Predictions of a model fitted to DFT (not simulated directly):

According to ML-r2SCAN+rVV10 with HSE06 band edges, a film of SrCaSn(001) (Pnma) on Bi₂MoO₆(110) (Pca2₁) has a conduction offset (film less substrate) of 0.6 eV.

At the ML-r2SCAN+rVV10 with HSE06 band edges level, a film of ZnIn₂Se₄(100) (I4̄) on SrO₂(001) (I4/mmm) shows a conduction offset (film less substrate) of -3.4 eV.

According to ML-r2SCAN+rVV10 with HSE06 band edges, P42/mnm MgF2(100) on P21 HfZrO4(001) [ferroelectric hafnia (100)] has a conduction offset (film less substrate) of 1.2 eV.

According to ML-r2SCAN+rVV10 with HSE06 band edges, a film of KCuO₂(010) (Cmcm) on CuBS₂(103) (I4̄2d) has a conduction offset (film less substrate) of 1.0 eV.